Predictions of a model fitted to DFT for possibly hypothetical materials (not first-principles results):

Crystal & Space group & System & Theory & Remark & Acceptor level (0/-) below E$_c$ [eV] \\
\hline
SrGaSnH & P3m1, No. 156 & tin vacancy defect & ML-DD-RSH-CAM & further charges may be stable & 0.5 \\
Ni$_3$FeS$_4$ & C2/m, No. 12 & sulfur vacancy defect & ML-r²SCAN with HSE06 band edges & further charges may be stable & 0.4 \\
AgGaTeSe & I212121 & Se vacancy & ML-DD-RSH-CAM & further charges may be stable & 0.4 \\
BS & R-3m, No. 166 & nitrogen atom occupying a sulfur lattice site & ML-r²SCAN+rVV10 with HSE06 band edges & further charges may be stable & 2.2 \\
Al$_4$Sb$_3$As & P-43m, No. 215 & vanadium atom occupying an aluminum lattice site & ML-r²SCAN+rVV10 with HSE06 band edges & further charges may be stable & 0.4 \\
Sc$_3$Tl$_9$FeF$_{21}$ & P2$_1$/c, No. 14 & fluorine vacancy defect & ML-DD-RSH-CAM & further charges may be stable & 0.8 \\
SrAl$_2$Sb$_2$O$_7$ & R32, No. 155 & sulfur atom occupying an antimony lattice site & ML-HSE06 & further charges may be stable & 0.8 \\
K$_2$TlVTe$_4$ & I-42m, No. 121 & tin atom occupying a thallium lattice site & ML-r²SCAN+rVV10 with HSE06 band edges & further charges may be stable & 0.3 \\
Bi$_2$Se$_3$ & Pnma, No. 62 & oxygen atom occupying a bismuth lattice site & ML-HSE06 & further charges may be stable & 0.8 \\
MgCdTeSe & R3m, No. 160 & aluminum atom occupying a magnesium lattice site & ML-HSE06 & further charges may be stable & 0.0 \\
HgCd3Se4 & Pmn21 & Li on Hg's site & ML-r²SCAN+rVV10 with HSE06 band edges & further charges may be stable & 1.1 \\
ZnSnSb2 & I-42d & Al on Sn's site & ML-r²SCAN+rVV10 with HSE06 band edges & further charges may be stable & 0.5 \\